Within ML-r²SCAN, Ti2PtAl3 [P63/mmc] is found to have a cohesive energy (E_coh) of 5.08 eV atom⁻¹. rhombohedral PdNb16Ge4C8Se8 [R3m, no. 160] was studied in ML-r²SCAN, where its cohesive energy (E_coh) equals 6.28 eV atom⁻¹. tetragonal Pt2LaAs2 [P4/nmm, no. 129] was studied in ML-r²SCAN, where its cohesive energy (E_coh) equals 5.24 eV atom⁻¹. Within ML-r²SCAN, hexagonal SnAgHo [P-6m2, no. 187] is found to have a cohesive energy (E_coh) of 4.05 eV atom⁻¹. Within ML-r2SCAN+rVV10, Co3LaO6 [Pna21] is found to have a cohesive energy (E_coh) of 5.61 eV atom⁻¹. Within ML-r2SCAN+rVV10, tetragonal NbAs3O10 [I4/mmm, no. 139] is found to have a cohesive energy (E_coh) of 4.71 eV atom⁻¹. Within ML-r²SCAN, monoclinic AuAgPtSr [C2/m, no. 12] is found to have a cohesive energy (E_coh) of 3.97 eV atom⁻¹. Within ML-r²SCAN, monoclinic Pb2InP3O11 [P21/c, no. 14] is found to have a cohesive energy (E_coh) of 5.12 eV atom⁻¹. HgCd2Te3 [Imm2] was studied in ML-r2SCAN+rVV10, where its cohesive energy (E_coh) equals 2.19 eV atom⁻¹. Within ML-r²SCAN, orthorhombic GaMgCuSe3 [C2221, no. 20] is found to have a cohesive energy (E_coh) of 3.53 eV atom⁻¹. Within ML-r²SCAN, rhombohedral V6Hf7N13 [R-3, no. 148] is found to have a cohesive energy (E_coh) of 6.78 eV atom⁻¹. Within ML-r²SCAN, rhombohedral PtAg3Y6Ca3Sr8 [R-3, no. 148] is found to have a cohesive energy (E_coh) of 2.98 eV atom⁻¹. trigonal HfNa2F6 [P-3m1, no. 164] was studied in ML-r²SCAN, where its cohesive energy (E_coh) equals 5.14 eV atom⁻¹. Within ML-r²SCAN, orthorhombic Ga4ScLiSr2 [Amm2, no. 38] is found to have a cohesive energy (E_coh) of 3.05 eV atom⁻¹. Within ML-r2SCAN+rVV10, C8H10Fe2F4N4S2 [P21/c] is found to have a cohesive energy (E_coh) of 4.50 eV atom⁻¹. monoclinic Ca2SiZrN4 [P2/m, no. 10] was studied in ML-r²SCAN, where its cohesive energy (E_coh) equals 5.61 eV atom⁻¹. Within ML-r²SCAN, hexagonal BiBe2Ni3 [P-6m2, no. 187] is found to have a cohesive energy (E_coh) of 4.03 eV atom⁻¹. tetragonal MoTi2C2 [P4/m, no. 83] was studied in ML-r²SCAN, where its cohesive energy (E_coh) equals 6.77 eV atom⁻¹. monoclinic CuMg4HfBa2Si3 [C2/m, no. 12] was studied in ML-r²SCAN, where its cohesive energy (E_coh) equals 3.50 eV atom⁻¹. Within ML-r²SCAN, orthorhombic In4SSe2 [Cmcm, no. 63] is found to have a cohesive energy (E_coh) of 3.05 eV atom⁻¹. monoclinic Sr2LiAsO [P21/m, no. 11] was studied in ML-r2SCAN+rVV10, where its cohesive energy (E_coh) equals 4.15 eV atom⁻¹. Within ML-r²SCAN, Pd14PtSb [P4/mmm] is found to have a cohesive energy (E_coh) of 4.23 eV atom⁻¹. monoclinic Ir3Rh3Ti2 [Pm, no. 6] was studied in ML-r²SCAN, where its cohesive energy (E_coh) equals 6.63 eV atom⁻¹. Within ML-r²SCAN, trigonal Sn2CoGe2 [P-3, no. 147] is found to have a cohesive energy (E_coh) of 3.73 eV atom⁻¹.